Estimates for ideal, clean interfaces

[surrogate r2SCAN+rVV10] TlBiS2(01-12)/AlAs(100) stack: work of separation W_sep = 1.2 J/m²
[surrogate r2SCAN+rVV10] K2Se(111)/ZnPtF6(01-12) stack: work of separation W_sep = 0.8 J/m²